# Properties predicted by machine learning for possibly hypothetical materials (not first-principles results)

With ML-r2SCAN+rVV10, we obtain for K₂CoSnTeS₆ in Pm an effective mass of a hole (m*_h) of 2.38 m_e.

With ML-r2SCAN+rVV10, we obtain for Na₂PtI₂Br₄ in I4/mmm an effective mass of a hole (m*_h) of 1.35 m_e.

With ML-DFT (r2SCAN), we obtain for Sm₃NbO₇ in P2₁/c an effective mass of a hole (m*_h) of 3.3 m_e.

With ML-DFT (r2SCAN), we obtain for Cs3Na4KF8 in R-3m an effective mass of a hole (m*_h) of 5.2 m_e.